Values estimated by a neural network for known or invented materials (not first-principles results)

amorphous SiO2/HfO2 with a mixed-oxide dipole layer (75% Nd, 25% Sn)
functional: ML-r2SCAN meta-GGA
remark: a learned potential made the glass; this method failed a lab check; the HfO2 is largely crystalline
threshold shift: -0.462 V

amorphous SiO2/HfO2 with a mixed-oxide dipole layer (75% Cs, 25% In)
functional: ML-r2SCAN meta-GGA
remark: a learned potential made the glass; this method failed a lab check; the HfO2 is largely crystalline
threshold shift: -1.819 V

amorphous SiO2/HfO2 with an oxide layer of 75% Ra and 25% Nb
functional: ML-r2SCAN meta-GGA
remark: a learned potential made the glass; this method failed a lab check; the HfO2 is largely crystalline
threshold shift: -0.990 V

amorphous SiO2/HfO2 with an oxide layer of Bi
functional: ML-r2SCAN meta-GGA
remark: a learned potential made the glass; this method failed a lab check; the HfO2 is largely crystalline
threshold shift: -0.719 V

amorphous SiO2/HfO2 with a mixed-oxide dipole layer (75% Ac, 25% Y)
functional: ML-r2SCAN meta-GGA
remark: a learned potential made the glass; this method failed a lab check; the HfO2 is largely crystalline
threshold shift: -0.562 V

amorphous SiO2/HfO2 with an oxide layer of 75% P and 25% C
functional: ML-r2SCAN meta-GGA
remark: a learned potential made the glass; this method failed a lab check; the HfO2 is largely crystalline
threshold shift: -0.558 V

amorphous SiO2/HfO2 with a mixed-oxide dipole layer (75% Eu, 25% Mg)
functional: ML-r2SCAN meta-GGA
remark: a learned potential made the glass; this method failed a lab check; the HfO2 is largely crystalline
threshold shift: -0.402 V

amorphous SiO2/HfO2 with a mixed-oxide dipole layer (75% Pr, 25% Nb)
functional: ML-r2SCAN meta-GGA
remark: a learned potential made the glass; this method failed a lab check; the HfO2 is largely crystalline
threshold shift: -0.463 V

amorphous SiO2/HfO2 with a mixed-oxide dipole layer (75% Mo, 25% Mg)
functional: ML-r2SCAN meta-GGA
remark: a learned potential made the glass; this method failed a lab check; the HfO2 is largely crystalline
threshold shift: -0.246 V

amorphous SiO2/HfO2 with a mixed-oxide dipole layer (75% Sm, 25% Pm)
functional: ML-r2SCAN meta-GGA
remark: a learned potential made the glass; this method failed a lab check; the HfO2 is largely crystalline
threshold shift: -0.512 V

amorphous SiO2/HfO2 with a mixed-oxide dipole layer (50% Ge, 50% Sr)
functional: ML-r2SCAN meta-GGA
remark: a learned potential made the glass; this method failed a lab check; the HfO2 is largely crystalline
threshold shift: -0.633 V

amorphous SiO2/HfO2 with an oxide layer of 75% Zr and 25% Ge
functional: ML-r2SCAN meta-GGA
remark: a learned potential made the glass; this method failed a lab check; the HfO2 is largely crystalline
threshold shift: -0.095 V

amorphous SiO2/HfO2 with a mixed-oxide dipole layer (50% Ac, 50% Te)
functional: ML-r2SCAN meta-GGA
remark: a learned potential made the glass; this method failed a lab check; the HfO2 is largely crystalline
threshold shift: -0.660 V

SiO2/HfO2 (amorphous, dipole layer: Sn oxide)
functional: ML-r2SCAN meta-GGA
remark: a learned potential made the glass; this method failed a lab check; the HfO2 is largely crystalline
threshold shift: -0.016 V

amorphous SiO2/HfO2 with a mixed-oxide dipole layer (50% La, 50% B)
functional: ML-r2SCAN meta-GGA
remark: a learned potential made the glass; this method failed a lab check; the HfO2 is largely crystalline
threshold shift: -0.466 V

amorphous SiO2/HfO2 with a mixed-oxide dipole layer (75% Tb, 25% Mg)
functional: ML-r2SCAN meta-GGA
remark: a learned potential made the glass; this method failed a lab check; the HfO2 is largely crystalline
threshold shift: -0.408 V

amorphous SiO2/HfO2 with a mixed-oxide dipole layer (50% Na, 50% W)
functional: ML-r2SCAN meta-GGA
remark: a learned potential made the glass; this method failed a lab check; the HfO2 is largely crystalline
threshold shift: -1.008 V

amorphous SiO2/HfO2 with a mixed-oxide dipole layer (75% Po, 25% C)
functional: ML-r2SCAN meta-GGA
remark: a learned potential made the glass; this method failed a lab check; the HfO2 is largely crystalline
threshold shift: -0.958 V

amorphous SiO2/HfO2 with an oxide layer of 75% Nb and 25% Tl
functional: ML-r2SCAN meta-GGA
remark: a learned potential made the glass; this method failed a lab check; the HfO2 is largely crystalline
threshold shift: -0.426 V

amorphous SiO2/HfO2 with a mixed-oxide dipole layer (50% V, 50% W)
functional: ML-r2SCAN meta-GGA
remark: a learned potential made the glass; this method failed a lab check; the HfO2 is largely crystalline
threshold shift: -0.216 V

amorphous SiO2/HfO2 with a mixed-oxide dipole layer (75% Sc, 25% Gd)
functional: ML-r2SCAN meta-GGA
remark: a learned potential made the glass; this method failed a lab check; the HfO2 is largely crystalline
threshold shift: -0.209 V

amorphous SiO2/HfO2 with a mixed-oxide dipole layer (75% Li, 25% Ca)
functional: ML-r2SCAN meta-GGA
remark: a learned potential made the glass; this method failed a lab check; the HfO2 is largely crystalline
threshold shift: -0.852 V

amorphous SiO2/HfO2 with a mixed-oxide dipole layer (75% Cs, 25% Gd)
functional: ML-r2SCAN meta-GGA
remark: a learned potential made the glass; this method failed a lab check; the HfO2 is largely crystalline
threshold shift: -1.772 V

amorphous SiO2/HfO2 gate stack with 3.6×10¹⁴ cations/cm² in its 50% Gd–50% In oxide dipole layer
functional: ML-r2SCAN meta-GGA
remark: a learned potential made the glass; this method failed a lab check; the HfO2 is largely crystalline
threshold shift: -0.289 V